At the ML-r2SCAN+rVV10 level, La₇H₉ClOS in P2₁/c shows a predicted band gap of 0.00 eV.
At the ML-r²SCAN level, Cu₂Mg₃La₁₀Sr₂S₂₁ in P-1 shows a hole mass of 3.3 m_e.
At the ML-r²SCAN level, ZnS(001) contacted by La₄Rh₃ shows an interface energy of -1.87 J/m².
At the ML-r2SCAN+rVV10 with HSE06 band edges level, Fm-3m SnF3(100) on I4/mcm AgAuF4(100) shows a valence offset (film less substrate) of -0.02 eV.
According to ML-PBEsol, zinc orthosilicate (Zn₂SiO₄) in Pnma has a shear modulus of 33.4 GPa.
At the ML-HSE06 level, Li2GeW3O8 in P63mc shows a predicted band gap of 2.10 eV.
At the ML-r²SCAN level, InAlAs₂(110) contacted by NiZn shows an interface energy of 0.92 J/m².
At the ML-r²SCAN level, AcZn in Pm-3m shows a predicted band gap of 0.00 eV.
According to ML-r²SCAN, c-BN(001) contacted by TiAl has an interface energy of 2.13 J/m².
At the ML-r²SCAN level, GaAs(110) contacted by Pt₃In shows an interface energy of 0.29 J/m².
At the ML-r2SCAN+rVV10 level, La3P3Se8S4 in R-3 (at 300 K) shows an isotopically pure lattice thermal conductivity of 0.56 W/(m K).
According to ML-r²SCAN, Rh at infinite dilution in face-centered cubic elemental silver has a heat of solution from its element of 0.75 eV.
At the ML-r2SCAN+U level, Na4Fe3InO8 in P1 shows a hole mass of 6.5 m_e.
According to ML-r²SCAN, NiDyGe₃ in Cmmm has a plasma frequency of 4.06 eV.
According to ML-r²SCAN, NbGa₂Sr₃O₉ in P-3m1 has a bulk modulus of 169 GPa.
According to ML-r²SCAN, a FeRu gate on ZrO₂ (remark: a learned potential made the glass) has a unrelaxed work of separation of 2.12 J/m².
At the ML-r2SCAN+rVV10 level, a-Ga₂O₃-Y₂O₃-SnO₂ (molar ratio 67:11.6:21.4) (remark: a learned potential made the glass) shows a density of 5.48 g/cm³.
At the ML-r2SCAN+rVV10 level, the monolayer MoSi₂N₄/TaC(100) interface shows a unrelaxed work of separation of 0.48 J/m².
At the ML-r²SCAN level, Zn₂LiBO₄ in Cm shows a bulk modulus of 142 GPa.
According to ML-optB86b-vdW, AlLiCs₂P₂ in Ibam has an energy of formation of -0.71 eV/atom.
According to ML-r²SCAN, La₆CO₅ in C2/m has a shear modulus of 65 GPa.
According to ML-r²SCAN, Ir₄MgY₃ in P4/mmm has a bulk modulus of 142 GPa.
According to ML-r2SCAN with HSE06 band edges, GaN(0001) contacted by GdB₂ (remark: this method failed a lab check; 4f levels left out) has an electron barrier of 0.62 eV.
At the ML-HSE06 + spin-orbit coupling level, AlAs0.8125Sb0.1875/Zn0.4375Cd0.5625S on InP(110) (remark: this method failed a lab check) shows a hole barrier from the first layer into the second of 1.27 eV.
At the ML model of a dielectric-dependent hybrid + spin-orbit coupling level, the interface of PbTiO₃ with AgNbO₃, pseudomorphic on NaSbO₃(001) (remark: this method failed a lab check) shows a hole barrier from the first layer into the second of 0.26 eV.
According to ML-r2SCAN+rVV10 with HSE06 band edges, La(111) bonded to wurtzite-structured ZnO(10−10) has an electron barrier of -0.34 eV.
According to ML-r2SCAN with HSE06's shift, a-P₂O₅-SiO₂-In₂O₃-ZnO (molar ratio 65.2:17.4:8.7:8.7) (remark: a learned potential made the glass; this method failed a lab check) has a predicted Tauc gap of 6.08 eV.
At the ML-r2SCAN with HSE06 band edges level, α-Ga₂O₃(0001) contacted by HfMo₂ (remark: this method failed a lab check) shows an electron barrier of 0.22 eV.
At the ML-r²SCAN level, the neutral V_Mn defect in MnNi₂Ge in Fm-3m (Mn-rich) shows a defect formation energy of 0.73 eV.
According to ML-G0W0 with spin-orbit coupling, monocalcium gallate (CaGa₂O₄) in Pccn has a predicted band gap of 5.67 eV.
According to an ML model of the study of adsorption in HSE06+D4 (starting from r2SCAN's structures), a Rh₄Ge(10-110) slab in R-3m has an adsorption energy of CO by HSE06+D4 of -2.42 eV.
According to ML-r2SCAN+rVV10 with HSE06 band edges, the C2/c ZrMo₂O₈(20-1)/F-43m CdTe(110) heterojunction has a valence offset (film less substrate) of -3.43 eV.